Values estimated by a neural network (not simulated directly):

## Al2Ca5P6 [Pbam]
ML-r2SCAN results
static relative permittivity: 14.7

## Cr3O22Sr4Y10 [P-1]
ML-r2SCAN results
static relative permittivity: 17.6

## Cu2GeS4Zn [Pmn21]
ML-r2SCANh results
static relative permittivity: 9.1

## Ba2ZrSe2S2 [Pnma]
ML-r2SCAN results
static relative permittivity: 18.0

## Na3Y3Zn4Hg2S12 [P-1]
ML-r2SCAN+rVV10 results
static relative permittivity: 15.0

## Y2Lu2SeSO4 [P-1]
ML-r2SCAN results
static relative permittivity: 15.0

## O10PbSc4Sn [R3]
ML-r2SCAN results
static relative permittivity: 17.2

## Cr2Cu6FeO18PoSr [C2]
ML-r2SCAN results
static relative permittivity: 19.4